{"formula": "BeSrBa2O4", "sg": "P21/m", "case": "(211) face", "xc": "ML-r²SCAN", "ionization energy [eV]": 3.24}
{"formula": "GaLaSi", "sg": "Pmma", "case": "(001) face", "xc": "ML-r²SCAN", "work function [eV]": 3.20}
{"formula": "Li2SnF6", "sg": "P42/mnm", "xc": "ML-DD-r²SCANH with spin-orbit coupling", "predicted band gap [eV]": 11.25}
{"formula": "Fe6In3Ho4Si10Ge2", "sg": "P2/m", "xc": "ML-r²SCAN", "energy of formation [eV/atom]": -0.40}
{"formula": "Li4Ti2Ga2RhO7", "sg": "C2", "xc": "ML-r²SCAN", "predicted band gap [eV]": 0.00}
{"formula": "ZnS1−xTex (x = 0.875)/InxAl1−xAs (x = 0.875) heterojunction, coherently strained to (001)-oriented InP", "xc": "ML-HSE06 with spin–orbit coupling", "remark": "this method failed a lab check", "hole barrier from the first layer into the second [eV]": -0.06}
{"formula": "amorphous 54.7Ta2O5–34Al2O3–11.3TiO2 (mol%)", "xc": "ML-r²SCAN", "remark": "a learned potential made the glass", "formation energy [eV/atom]": -2.98}
{"formula": "single-layer WSSe (Se side down) supported on Cu3Au (111)", "xc": "ML-r²SCAN+rVV10 with HSE06 band edges", "remark": "this method failed a lab check", "electron barrier [eV]": 0.91}